A fitted model's guesses (not first-principles results)

Formula  Symmetry  Functional  Elastic stiffness C12 [GPa]
V4AlSiN2  P-6m2  ML-r2SCAN  100
Sc6Fe5Al  Cmmm  ML-r2SCAN  43
Zn₂Pt₉Sn  No. 99  ML-r2SCAN  193
ZnGeSe  No. 11  ML-r2SCAN+rVV10  28
Sc3WRu4  R-3m  ML-r2SCAN  123
AgAu₂GeTe₄  No. 121  ML-r2SCAN+rVV10  53
AgPd₄Se₈  No. 216  ML-r2SCAN  52
Mg₂SbGaO₆  No. 14  ML-r2SCAN  130
Y24P9C4N2  P-4  ML-r2SCAN  46
Rh₂In₃  No. 10  ML-r2SCAN  97
Sr₂TaN₃  No. 12  ML-r2SCAN  64
Ba₆IrIn  No. 12  ML-r2SCAN  6